Estimated by a model fitted to DFT

surrogate r2SCAN+rVV10 run on Pm-3m Cu3Au(100) on Pa-3 CuS2(100) finished: work of separation = 1.9 J m-2
surrogate r2SCAN+rVV10 run on Fddd TiGe2(010) on P42/mnm V8N(100) finished: work of separation = 3.92 J m-2
surrogate r2SCAN+rVV10 run on P4/nmm NdSF(001) on Fddd SrN6(011) finished: work of separation = 0.5 J m-2
surrogate r2SCAN+rVV10 run on I4/mcm Nb5Ge3(110) on Fm-3m Cs2PbCl6(110) (remark: this method failed a lab check: work of separation) finished: work of separation = 2.25 J m-2
surrogate r2SCAN+rVV10 run on Im-3m Mo(100) on Pm-3m LaPd3(100) finished: work of separation = 4.19 J m-2
surrogate r2SCAN+rVV10 run on I41md NbP(001) on I4/mmm Sr4As2O(001) (remark: this method failed a lab check: work of separation) finished: work of separation = 1.4 J m-2
surrogate r2SCAN+rVV10 run on P21/c NdCuS2(001) on P63mc CdSe(10-10) finished: work of separation = 0.64 J m-2
surrogate r2SCAN+rVV10 run on P42/mnm IrO2(110) on Pm-3m MgAu(100) finished: work of separation = 4.11 J m-2